Estimated by a model fitted to DFT

According to ML-predicted r²SCAN+rVV10, trigonal Ag<sub>2</sub>F(10-10) on cubic GaAs(110) (remark: this method failed a lab check: work of separation) has an ideal work of separation of 1.48 J m⁻².
According to ML-predicted r²SCAN+rVV10, orthorhombic Ag<sub>2</sub>GeS<sub>3</sub>(100) on tetragonal CuGaS<sub>2</sub>(101) has an ideal work of separation of 0.55 J m⁻².
According to ML-predicted r²SCAN+rVV10, face-centered cubic Pd(100) on cubic LaRh<sub>2</sub>(100) has an ideal work of separation of 3.9 J m⁻².
According to ML-predicted r²SCAN+rVV10, tetragonal BaSe<sub>3</sub>(100) on trigonal BaMg<sub>2</sub>P<sub>2</sub>(0001) has an ideal work of separation of 1.15 J m⁻².
According to ML-predicted r²SCAN+rVV10, fcc Cu(111) on orthorhombic YGe(111) has an ideal work of separation of 2.35 J m⁻².
According to ML-predicted r²SCAN+rVV10, B2 TmTl(100) on face-centered cubic Pd(100) has an ideal work of separation of 4.44 J m⁻².
At the ML-predicted r²SCAN+rVV10 level, I-42m Cu2CdGeSe4(001) on I-42d ZnSnP2(100) shows an ideal work of separation of 0.42 J m⁻².
According to ML-predicted r²SCAN+rVV10, hexagonal Co(10-10) on hexagonal LaGa<sub>2</sub>(10-12) has an ideal work of separation of 2.73 J m⁻².
According to ML-predicted r²SCAN+rVV10, rhombohedral RbLuO<sub>2</sub>(0001) on rhombohedral RbDyO<sub>2</sub>(10-14) has an ideal work of separation of 0.31 J m⁻².
According to ML-predicted r²SCAN+rVV10, hexagonal Hf(10-10) on cementite-type Cr<sub>3</sub>C(001) has an ideal work of separation of 5.54 J m⁻².
At the ML-predicted r²SCAN+rVV10 level, MgCu2-type HfMo<sub>2</sub>(110) on cubic Bi<sub>2</sub>Sn<sub>2</sub>O<sub>7</sub>(110) (remark: this method failed a lab check: work of separation) shows an ideal work of separation of 3.57 J m⁻².
At the ML-predicted r²SCAN+rVV10 level, cubic FeNi<sub>3</sub>(110) on cubic Rb<sub>2</sub>PbCl<sub>6</sub>(110) (remark: this method failed a lab check: work of separation) shows an ideal work of separation of 1.7 J m⁻².
At the ML-predicted r²SCAN+rVV10 level, La(001) deposited on BaWO<sub>4</sub>(101) (scheelite type) (remark: this method failed a lab check: a work of adhesion's change between two substrates) shows an ideal work of separation of 0.8 J m⁻².
According to ML-predicted r²SCAN+rVV10, hexagonal Nd(0001) on cubic BaF<sub>2</sub>(111) (remark: this method failed a lab check: work of separation) has an ideal work of separation of 0.63 J m⁻².
At the ML-predicted r²SCAN+rVV10 level, cubic Cu<sub>3</sub>NbS<sub>4</sub>(100) on cubic SrO(100) shows an ideal work of separation of 0.9 J m⁻².
According to ML-predicted r²SCAN+rVV10, CrB-type NiB(111) on cubic ThN(100) has an ideal work of separation of 2.66 J m⁻².
At the ML-predicted r²SCAN+rVV10 level, tetragonal Mo<sub>2</sub>B(001) on cubic ThO<sub>2</sub>(110) (remark: this method failed a lab check: work of separation) shows an ideal work of separation of 1.22 J m⁻².
At the ML-predicted r²SCAN+rVV10 level, Pb(001) deposited on Pd<sub>2</sub>Si(0001) (Fe2P type) (remark: this method has passed no lab check, and failed one on pairs that react) shows an ideal work of separation of 1.84 J m⁻².
At the ML-predicted r²SCAN+rVV10 level, orthorhombic SrCO<sub>3</sub>(101) on trigonal SrSb<sub>2</sub>O<sub>6</sub>(10-12) shows an ideal work of separation of 1.14 J m⁻².
At the ML-predicted r²SCAN+rVV10 level, tetragonal AgLaOS(001) on cubic AlP(110) shows an ideal work of separation of 1.09 J m⁻².
At the ML-predicted r²SCAN+rVV10 level, hexagonal Nb<sub>3</sub>Se<sub>4</sub>(10-10) on cubic BaZrO<sub>3</sub>(110) (remark: this method failed a lab check: work of separation) shows an ideal work of separation of 1.22 J m⁻².
At the ML-predicted r²SCAN+rVV10 level, inverse perovskite Ti<sub>3</sub>InN(100) on hexagonal ZrNi<sub>3</sub>(10-10) shows an ideal work of separation of 3.99 J m⁻².
According to ML-predicted r²SCAN+rVV10, hexagonal VB<sub>2</sub>(10-11) on rhombohedral RbLuSe<sub>2</sub>(0001) (remark: this method failed a lab check: work of separation) has an ideal work of separation of 0.44 J m⁻².
At the ML-predicted r²SCAN+rVV10 level, I41/amd LuVO4(110) on P2/c MgWO4(010) shows an ideal work of separation of 0.55 J m⁻².